Estimates, from a fitted model

# ML-estimated θ_D [K]; ML-estimated thermal conductivity λ [W/(m K)]; ML-estimated Young's modulus [GPa]; ML-estimated formation enthalpy [eV/atom]; ML-estimated highest phonon frequency [cm⁻¹]
Fe₀.₃₅Rh₁.₆₅ = 438 53 320 -0.04 235
Te4AlCd = 186 0.66 43 -0.40 296
CoF = 371 12 90 -1.6 330
Pd0.09Au0.91 = 172 180 90 -0.03 154
Nb₀.₇₄Ti₀.₂₆C = 826 45 500 -0.8 649
Sr₀.₉₆Ni₀.₄Ru₃.₆Sb₁₁.₉₄ = 265 1.8 120 -0.30 242
SrIn₄ = 163 17 37 -0.35 152
Sb₂I₃ = 119 0.64 20 -0.26 167
CaMg2P2 = 470 6.7 100 -1.1 321
Zn₀.₉₄Co₀.₀₆Ga₂S₄ = 334 4.2 77 -1.0 369
Cs₂Ta₄O₁₁ = 323 2.0 150 -3.0 957
Ca₃ZnRuO₆ (space group R3̄c, no. 167) = 435 2.0 140 -2.5 673
Na₃LiMnP₃In = 310 2.3 57 -0.56 384
Sr3P2S8 = 275 1.3 49 -1.5 598
Zn₁.₁Ga₁.₈Ge₀.₀₇₁C₀.₀₂₉O₄ = 510 6.6 180 -2.1 794
LaSi3Ge = 371 22 120 -0.43 411
Cs6FeSb3 = 101 0.60 15 -0.49 224
S₂Ag = 238 9 45 -0.09 481
LuZn₂Te₂ = 205 1.9 65 -0.9 197
VTiZr = 233 14 73 -0.04 274
Cs₂TmCd₂Cl₉ = 156 0.54 22 -2.0 314
Ca₅Sn₄Ga₅ = 274 2.6 71 -0.52 230
Ca₃PdRhO₆ = 401 2.3 140 -2.2 646
B₃BaRh = 428 14 180 -0.43 898